Properties predicted by machine learning:

With ML-DFT-r2SCAN, we obtain for ordered IrGa$_{0.8}$Al$_{0.2}$ (P4/mmm) a heat of formation of -0.53 eV atom⁻¹.
With ML-r2SCAN with HSE06's shift, we obtain for amorphous Sb–Te–S (5 at.% Sb, 24 at.% Te and 71 at.% S) (remark: a learned potential made the glass; this method failed a lab check) a predicted E$_g$ (Tauc) of 1.14 eV.
With ML-DFT-HSE06, we obtain for P on Se's site in BaB2Se4 (Cc) (remark: further charges may be stable) a (0/-1) acceptor level above the valence band of 1.13 eV.
Calculations on SrIrPdAl (F-43m) with ML-DFT-r2SCAN yield a predicted band gap E$_g$ of 0.00 eV.
With ML-DFT-r2SCAN, we obtain for amorphous Fe–Co–Hf (42 at.% Fe, 38 at.% Co and 20 at.% Hf) (remark: a learned potential made the glass; the modulus is about 15% above a fully relaxed glass's) a modulus of elasticity of 140 GPa.
Calculations on Pnma BaCO3(100) on I-42d CuBS2(110) with ML-r2SCAN+rVV10 (remark: this method failed a lab check) yield a work of interfacial separation of 0.60 J/m^2.
With ML-r2SCAN+rVV10, we obtain for C$_{16}$H$_{20}$I$_4$HgN$_6$O$_8$ (P-1) an electron effective mass m* of 5.3 mₑ.
With ML-DFT-r2SCAN, we obtain for Sc$_3$Zr$_2$N$_5$ (R-3m) a heat of formation of -2.14 eV atom⁻¹.
Calculations on SrSnTeO$_6$ (P312) with ML-DFT-HSE06 yield a predicted band gap E$_g$ of 4.65 eV.
With ML-DFT-HSE06, we obtain for BaZn2Sb2 (Pnma) a predicted band gap E$_g$ of 0.19 eV.
With ML-DFT-r2SCAN, we obtain for Pt$_8$IrAl$_2$ (C2/m) a bulk modulus of 251 GPa.
Calculations on amorphous La48Si39Mg13 oxide with ML-DFT-r2SCAN (remark: a learned potential made the glass) yield a per-atom formation energy of -3.37 eV atom⁻¹.
With ML-DFT-r2SCAN, we obtain for Cr$_2$FeSiBRh (P2$_1$) an orientation-averaged linear expansion coefficient α(300 K) of 9.5 10⁻⁶/K.
Calculations on KInTe$_2$(010) surface (Pca2$_1$) (from the bulk band edges) with ML-DFT-HSE06 yield a valence band maximum below the vacuum level of 4.28 eV.
Calculations on Y$_8$Si$_3$PSe$_3$ (R-3m) with ML-r2SCAN+rVV10 yield a plasma frequency of 2.27 eV.
Calculations on germanium incorporated on the fluorine sublattice in CdF$_2$ (P4$_3$2$_1$2) with ML-DD-RSH-CAM (remark: further charges may be stable) yield a (+1/0) donor level above the valence band of 5.69 eV.
With ML-r2SCAN+rVV10 with HSE06 band edges, we obtain for monolayer ZrS3 on Cu(110) (remark: this method failed a lab check) a Φ$_{Bn}$ of 0.22 eV.
Calculations on CsBaVS$_4$ (Pnma) with ML-r2SCAN+rVV10 yield a predicted band gap E$_g$ of 1.75 eV.
With ML-r2SCAN+rVV10, we obtain for Fm-3m Pd(110)/C2/c V$_2$Se$_9$(110) (remark: this method failed a lab check) a work of interfacial separation of 2.26 J/m^2.
Calculations on the niobium–vanadium anti-site defect pair in Ca$_4$Nb$_3$V$_6$S$_{15}$ (C2/m) (charge: 0) with ML-DFT-r2SCAN yield an energy cost of swapping two nearby atoms of 0.98 eV.
With ML-DFT-r2SCAN, we obtain for ScZrAgGa (F-43m) a predicted band gap E$_g$ of 0.00 eV.
With ML-DFT-HSE06, we obtain for a missing titanium atom in Sr$_5$ZrTi$_4$O$_{15}$ (Cmm2) (remark: further charges may be stable) a (+1/0) donor level above the valence band of 0.97 eV.
With ML-r2SCAN with HSE06 band edges, we obtain for bromine incorporated on the sulfur sublattice in Sc$_3$InS$_6$ (R3) (under the most favorable growth conditions for the defect) (remark: further charges may be stable) a defect formation energy with E$_F$ halfway between the VBM and CBM of 0.12 eV.
Calculations on the (100) surface of CsBa2SnO4F (I4/mcm) with ML-DFT-r2SCAN yield a surface energy of 0.60 J/m^2.